Machine-learning estimates, not calculations

Pnnm FeAs$_{2}$(001)/P6$_{3}$mc AlN(0001)A by estimated r2SCAN+rVV10 => work of separation 2.3 J/m2
P6$_{3}$/mmc Nb$_{2}$AlC(0001)/Cmcm Fe$_{3}$Al$_{2}$Si$_{4}$(001) by estimated r2SCAN+rVV10 => work of separation 4.6 J/m2